In place of calculations or measurements, all entries below give a machine-learned model's estimate of what the named method would yield. Some random noise has been added.

ML-r2SCAN predicts the dopant segregation energy (positive if the dopant prefers the semiconductor interior to every interface site) for an extra F atom between lattice sites placed at the V3Ge (relaxed from COD 1538974)-on-Si(110) interface (remark: an idealized interface) to be about -1.4 eV.
Checked the ML-r2SCAN interfacial segregation energy (energy at the preferred interface site, taking the semiconductor interior as zero) for Sn on the Si sublattice placed at the GdSi2 (ThSi2 type)-on-Si(001) interface (remark: an idealized interface) and got about -0.7 eV.
Checked the ML-r2SCAN best-site segregation energy for the Pd_i defect at the junction of HfN and SiGe(110) (remark: an idealized interface) and got about -1.37 eV.
The ML-r2SCAN value of the best-site segregation energy (interface minus semiconductor interior) for an interstitial Ru atom at the interface of Si(001) with an overlayer of NiGe (remark: an idealized interface) is about -1.9 eV.
With exchange and correlation described by ML-r2SCAN, the interfacial segregation energy for La5Si3 on Ge(001) with B on the Ge sublattice at the interface (remark: an idealized interface) is -0.6 eV.
Based on ML-r2SCAN, the dopant segregation energy for the Au (fcc)/SiGe(001) interface with the Bi-on-Si substitution (remark: an idealized interface) is estimated at -1.4 eV.
This section concerns the Sc_i defect located at the Si(110)/Ni3Ge (Cu3Au type) boundary (remark: an idealized interface), whose dopant segregation energy in ML-r2SCAN is -2.9 eV.
In this work, the segregation energy per atom (most stable interface position minus a position inside the semiconductor) for substitutional Ga on the Si site located at the Si(001)/Pt3Pb boundary (remark: an idealized interface) at the ML-r2SCAN level is about -0.6 eV.
For a substitutional Sn atom at the buried interface of Ir2Si (Co2Si type)-covered Si(111) (remark: an idealized interface), we find the ML-r2SCAN dopant segregation energy (positive if the dopant prefers the semiconductor interior to every interface site) to be -0.63 eV.
The ML-r2SCAN value of the segregation energy (best interface site versus semiconductor bulk, negative values favour pile-up) for an extra Ti atom between lattice sites at the interface that Si(001) forms with Rh (remark: an idealized interface) is -2.4 eV.
Q: What is the ML-r2SCAN dopant segregation energy (positive if the dopant prefers the semiconductor interior to every interface site) for an extra Zn atom between lattice sites located at the Ge(111)/Sc boundary (remark: an idealized interface)? A: about -3.45 eV.
Our ML-r2SCAN estimate of the bulk-to-interface transfer energy (dopant energy at the best interface site minus that in the semiconductor) for interstitial vanadium located at the Si(001)/amorphous Zr0.9Y0.1O1.95 boundary (remark: an idealized interface; a learned potential made the glass) is about -0.2 eV.
Modelling Ga on the Si sublattice located at the SiGe(110)/PdBi2 boundary (remark: an idealized interface) with ML-r2SCAN, one finds that the best-site segregation energy (interface minus semiconductor interior) is -0.39 eV.
